Surrogate-model predictions

Compound, Functional, Remark, Result
perovskite YScO3(001) on top of cubic TlBr(110), surrogate r2SCAN+rVV10, -, work of interfacial separation 0.97 J/m^2
rhombohedral Ni3Se2(11-20) on top of rhombohedral MgCN2(01-12), surrogate r2SCAN+rVV10, this method failed a lab check: work of separation, work of interfacial separation 0.93 J/m^2
orthorhombic SrRuO3(010) on top of orthorhombic TiP2S6(100), surrogate r2SCAN+rVV10, this method failed a lab check: work of separation, work of interfacial separation 0.64 J/m^2
B2 VTc(111) on top of rhombohedral RbHoSe2(0001), surrogate r2SCAN+rVV10, this method failed a lab check: work of separation, work of interfacial separation 0.43 J/m^2
monoclinic TiO(001) on top of monoclinic HfZrO4(10-2) [ferroelectric hafnia (210)], surrogate r2SCAN+rVV10, this method failed a lab check: work of separation, work of interfacial separation 2.31 J/m^2
hexagonal TiSe(10-10) on top of cubic ZrRu(100), surrogate r2SCAN+rVV10, -, work of interfacial separation 3.3 J/m^2
tetragonal TiAl3(001) on top of monoclinic SrNb2O6(010), surrogate r2SCAN+rVV10, this method failed a lab check: work of separation, work of interfacial separation 1.84 J/m^2
P63/mmc Zr(10-10) on Pca21 ZrO2(110), surrogate r2SCAN+rVV10, this method failed a lab check: work of separation, work of interfacial separation 3.2 J/m^2
film of Ta(110) on corundum-type Ga2O3(11−20), surrogate r2SCAN+rVV10, this method failed a lab check: a work of adhesion's change between two substrates, work of separation (WoS) 3.61 J/m^2
hexagonal HfB2(0001) on top of rhombohedral InSe(0001), surrogate r2SCAN+rVV10, this method failed a lab check: work of separation, work of interfacial separation 2.22 J/m^2
film of Na(110) on BeAl2O4(101), surrogate r2SCAN+rVV10, this method failed a lab check: a work of adhesion's change between two substrates, work of separation (WoS) 0.92 J/m^2
cubic CoGa(110) on top of tetragonal CuInSe2(103), surrogate r2SCAN+rVV10, this method failed a lab check: work of separation, work of interfacial separation 1.48 J/m^2
trigonal Er2O2Se(0001) on top of orthorhombic Bi2O2S(110), surrogate r2SCAN+rVV10, -, work of interfacial separation 0.57 J/m^2
MAX-phase Zr2InN(0001) on top of trigonal GeO2(10-10), surrogate r2SCAN+rVV10, this method failed a lab check: work of separation, work of interfacial separation 4.27 J/m^2
P42/mnm MoO2(101) on R-3c GaF3(0001), surrogate r2SCAN+rVV10, this method failed a lab check: work of separation, work of interfacial separation 1.65 J/m^2
hexagonal Ta3AlC2(0001) on top of L12 VRh3(111), surrogate r2SCAN+rVV10, -, work of interfacial separation 5.66 J/m^2